ML-r2SCAN with HSE06 band edges predicts that a substitutional nitrogen impurity at the carbon site in Al$_4$C$_2$SeS (I-4) (remark: further charges may be stable) has a transition level above valence band (+1/0) of 2.23 eV.
ML-HSE06 gives a hydrogen interstitial defect in CdInAsTe (R3m) (remark: further charges may be stable) a transition level above valence band (+1/0) of 0.64 eV.
ML-HSE06 predicts that As on Al's site in Ga3AlAs4 (Pm) (remark: further charges may be stable) has a transition level above valence band (+1/0) of 0.88 eV.
ML-r2SCAN with HSE06 band edges predicts that S on P's site in AlP (F-43m) (remark: further charges may be stable) has a transition level above valence band (+1/0) of 2.28 eV.
ML-HSE06 gives a substitutional holmium impurity at the barium site in Ba$_3$Zr$_2$O$_7$ (I4/mmm) (remark: further charges may be stable; 4f levels left out) a transition level above valence band (+1/0) of 4.74 eV.
ML-r2SCAN with HSE06 band edges predicts that Si on Ga's site in InGa7O12 (P-1) (remark: further charges may be stable) has a transition level above valence band (+1/0) of 3.88 eV.
ML-HSE06 predicts that a vacancy on the fluorine sublattice in BaCa$_2$(GeO$_3$)$_2$F$_2$ (Cmcm) (remark: further charges may be stable) has a transition level above valence band (+1/0) of 4.80 eV.
ML-DD-RSH-CAM gives a substitutional indium impurity at the cadmium site in Cd$_4$BeS$_5$ (I-4) (remark: further charges may be stable) a transition level above valence band (+1/0) of 3.12 eV.
ML-HSE06 gives a hydrogen interstitial defect in Ag$_2$VO$_2$(AsO$_4$) (P-1) (remark: further charges may be stable) a transition level above valence band (+1/0) of 1.65 eV.
ML-HSE06 gives a substitutional chlorine impurity at the oxygen site in Lu$_2$Ti$_4$O$_{11}$ (C2/c) (remark: further charges may be stable) a transition level above valence band (+1/0) of 4.01 eV.
ML-DD-RSH-CAM predicts that interstitial N in Sc2(CN2)3 (C2/m) (remark: further charges may be stable) has a transition level above valence band (+1/0) of 1.78 eV.
ML-r2SCAN with HSE06 band edges gives an aluminum interstitial in Cu$_3$AlSe$_3$ (Pnma) (remark: further charges may be stable) a transition level above valence band (+1/0) of 1.26 eV.
ML-HSE06 predicts that a vacancy on the arsenic sublattice in Sr$_3$Al$_2$As$_4$ (C2/c) (remark: further charges may be stable) has a transition level above valence band (+1/0) of 1.14 eV.
ML-HSE06 gives a lithium interstitial defect in ordered Hg$_{0.5}$Zn$_{0.5}$Se (Pna2$_1$) (remark: further charges may be stable) a transition level above valence band (+1/0) of 1.11 eV.
ML-r2SCAN+rVV10 with HSE06 band edges predicts that an antimony antisite on the aluminum site in ordered In$_{0.25}$Al$_{0.75}$Sb (P-43m) (remark: further charges may be stable) has a transition level above valence band (+1/0) of 0.87 eV.
ML-HSE06 gives a substitutional bromine impurity at the oxygen site in AgAsO$_2$ (C2/c) (remark: further charges may be stable) a transition level above valence band (+1/0) of 1.85 eV.
ML-r2SCAN with HSE06 band edges predicts that N on W's site in BaSrW2O2N4 (Pc) (remark: further charges may be stable) has a transition level above valence band (+1/0) of 0.74 eV.
ML-DD-RSH-CAM gives a vacancy on the oxygen sublattice in CaBe(CO$_3$)$_2$ (C2/c) (remark: further charges may be stable) a transition level above valence band (+1/0) of 4.87 eV.
ML-HSE06 predicts that a substitutional lanthanum impurity at the mercury site in Mg$_2$HgZnS$_4$ (I-42m) (remark: further charges may be stable) has a transition level above valence band (+1/0) of 2.78 eV.
ML-r2SCAN with HSE06 band edges gives a substitutional thorium impurity at the zinc site in Ag$_2$ZnSiSe$_4$ (Pmn2$_1$) (remark: further charges may be stable) a transition level above valence band (+1/0) of 1.43 eV.
ML-HSE06 gives a vacancy on the selenium sublattice in Sr$_3$SeBr$_2$F$_{10}$ (I4/mmm) (remark: further charges may be stable) a transition level above valence band (+1/0) of 0.74 eV.
ML-HSE06 gives a hydrogen interstitial defect in ordered Mg$_{0.25}$Cd$_{0.75}$S (P-43m) (remark: further charges may be stable) a transition level above valence band (+1/0) of 2.40 eV.
ML-r2SCAN with HSE06 band edges gives a gallium interstitial in ordered In$_{0.5}$Ga$_{0.5}$N (Pmc2$_1$) (remark: further charges may be stable) a transition level above valence band (+1/0) of 1.58 eV.
ML-r2SCAN with HSE06 band edges gives a substitutional praseodymium impurity at the barium site in Ba$_2$TaN$_3$ (Cmce) (remark: further charges may be stable; 4f levels left out) a transition level above valence band (+1/0) of 2.80 eV.